Surrogate-model predictions for real and hypothetical materials:

Task: estimate the ML-r²SCAN result for Mg3Be4Te7 (P3m1).
Answer: r2SCAN high-frequency relative permittivity 6.25

Q: What does ML-r2SCAN and r2SCAN+rVV10 give for Sc3Cu3Sb4 (I-43d)?
A: The static dielectric constant ε0 is 41.8.

Q: What does ML-r2SCAN+rVV10 with HSE06 band edges give for SrBi2Ta2O9(110)/InGaP2(100) [zincblende (110)]?
A: The Ev(film) - Ev(substrate) is -2.68 eV.

Q: What does an ML model of a learned potential give for amorphous Si93La7 oxynitride with 40% N?
A: The mass density is 2.96 g/cc.

Q: What does an ML model of a learned potential give for amorphous Al55Si45 oxynitride with 17% N?
A: The mass density is 2.71 g/cc.

Q: What does ML-HSE06 give for Rb2KAl3F12 (R-3m)?
A: The predicted bandgap is 9.37 eV.

Q: What does ML-HSE06 give for Y2SrVO6 (P21/c)?
A: The electronic dielectric constant is 4.21.

Q: What does ML-r²SCAN give for Mn and Ge on each other's sites in Mn3Ge2 (Pcca) (charge: 0)?
A: The formation energy of a close antisite pair is 2.00 eV.

Task: estimate the ML-r²SCAN result for Ca2TiIr4Si3 (P-4m2).
Answer: ωp 3.00 eV

Q: What does ML-r²SCAN give for Sc2HfIr9 (P4/mmm)?
A: The bulk modulus is 272 GPa.

Q: What does ML-r²SCAN give for amorphous Ti–C–N–H (18 at.% Ti, 31 at.% C, 20 at.% N and 31 at.% H, density 2.013 g/cm³) (remark: a learned potential made the glass)?
A: The static relative permittivity is 11.9.

Q: What does ML-r2SCAN+rVV10 give for amorphous Al-Hf-Si-O-N (cation ratio Al:Hf:Si = 49:28:23, N/(N+O) = 0.26) (remark: a learned potential made the glass)?
A: The mass density is 5.21 g/cc.

Task: estimate the ML-r2SCAN+rVV10 with HSE06 band edges result for the TiN(001)–BaWO4(001) interface.
Answer: Schottky barrier to the conduction band 1.02 eV

Q: What does ML-r²SCAN give for Cr3Cu (Pm-3n)?
A: The average linear thermal expansivity at room temperature is 13.7 ×10⁻⁶ K⁻¹.

Q: What does ML-r²SCAN give for Li2CrBi2SbS5 (Cc)?
A: The CBM effective mass is 0.72 m_e.

Q: What does ML-r²SCAN give for P in dilute solid solution in Pt?
A: The dissolution energy from the elemental solute is 0.37 eV.

Q: What does ML-HSE06 give for amorphous Ge–Si–Se–S (19 at.% Ge, 6 at.% Si, 45 at.% Se and 30 at.% S) (remark: a learned potential made the glass)?
A: The predicted gap without tail states is 2.68 eV.

Task: estimate the ML-r²SCAN result for a (10-17)-oriented Ba3Nb2O8 surface (R-3m) (from the bulk band edges).
Answer: ionisation energy 6.23 eV

Task: estimate the ML-r2SCAN+U+rVV10 result for Na2TiCl4 (Pbam).
Answer: CBM effective mass 13.4 m_e

Task: estimate the ML-r2SCAN+rVV10 with HSE06 band edges result for a Sn_Bi center in Ca2Bi2Se5 (P-3m1) (defect formation energy minimized over growth conditions) (remark: further charges may be stable).
Answer: midgap formation energy 0.37 eV

Task: estimate the ML-HSE06 result for a V_Al center in Cu2GaAlTe2S2 (C2) (remark: further charges may be stable).
Answer: acceptor ionization energy (-/0) 0.21 eV

Q: What does ML-r2SCAN+rVV10 give for the (103) surface of HfCuBiAs (P4/nmm)?
A: The work function φ is 4.33 eV.

Q: What does ML-r2SCAN+D3 give for amorphous Ge–Si–As–Se (26 at.% Ge, 7 at.% Si, 6 at.% As and 61 at.% Se) (remark: a learned potential made the glass)?
A: The predicted gap without tail states is 1.70 eV.

Task: estimate the ML model of a learned potential result for amorphous Sb39Ga6Se36Te19.
Answer: mass density 5.47 g/cc

Task: estimate the ML-r²SCAN result for amorphous Fe–Ga–B (67 at.% Fe, 10 at.% Ga and 23 at.% B) (remark: a learned potential made the glass).
Answer: formation energy E_f 0.00 eV atom⁻¹

Task: estimate the ML-HSE06 result for KNa4NpNb2F20 (I-4m2).
Answer: predicted bandgap 3.45 eV

Q: What does ML-r²SCAN give for amorphous Si-Al-Sc-O-N (cation ratio Si:Al:Sc = 48:33:19, N/(N+O) = 0.25) (remark: a learned potential made the glass)?
A: The energy of formation is -2.60 eV atom⁻¹.

Q: What does ML-r2SCAN+rVV10 give for KYGeS4 (P2221)?
A: The hole mass is 1.19 m_e.

Q: What does ML-r²SCAN give for the Co3W/amorphous HfO2 interface, interfacial oxygen 7 nm⁻² (remark: a learned potential made the glass)?
A: The ideal work of separation with unrelaxed surfaces is 2.60 J/m2.

Task: estimate the ML-r²SCAN result for a (100)-oriented Al3Bi2B3Ru6Rh surface (P-1).
Answer: surface formation energy 0.88 J/m2

Q: What does ML-r2SCAN+rVV10 give for C16H15NO3 (P-1)?
A: The CBM effective mass is 7.4 m_e.

Q: What does ML-r²SCAN give for a film of Pb on Cd2SeTe(110)?
A: The specific interfacial energy is 0.28 J/m2.